Estimated by a model fitted to DFT

Calculations on diffusing Mo interstitials in charge state +1 in InP (space group F-43m) (zinc-blende) with ML-HSE06 yield a migration enthalpy of 1.18 eV. Calculations on the Li_i defect directly beside Ti substituting for Mg in rock-salt MgO with ML-estimated HSE06 yield a binding energy (positive if they attract) (between neutral defects) of 0.47 eV.